crystal, space group, case, method, energy to exchange two nearby atoms [eV]
hexagonal barium silver phosphide (BaAgP), P63/mmc, "paired Ag-on-P and P-on-Ag antisites, charge: 0", ML-r2SCAN+rVV10, 2.26
tetragonal intermetallic ZrZn2, I4/mmm, "paired Zn-on-Zr and Zr-on-Zn antisites, charge: 0", ML-DFT-r2SCAN, 1.76
orthorhombic intermetallic Ga2Al, P21212, "paired Al-on-Ga and Ga-on-Al antisites, charge: 0", ML-DFT-r2SCAN, 0.07
orthorhombic intermetallic TiW, Amm2, "paired Ti-on-W and W-on-Ti antisites, charge: 0", ML-DFT-r2SCAN, -0.05
orthorhombic germanium diarsenide, Pbam, "paired As-on-Ge and Ge-on-As antisites, charge: 0", ML-r2SCAN+rVV10, 0.70
orthorhombic titanium gallium silicide (Ti2GaSi), Pmc21, "paired Ti-on-Si and Si-on-Ti antisites, charge: 0", ML-DFT-r2SCAN, 3.29
tetragonal calcium tin telluride (Ca2SnTe3), I4/mmm, "paired Ca-on-Sn and Sn-on-Ca antisites, charge: 0", ML-DFT-r2SCAN, -0.09
monoclinic Ca2FeSi2Ni, Pm, "paired Fe-on-Ca and Ca-on-Fe antisites, charge: 0", ML-DFT-r2SCAN, 3.11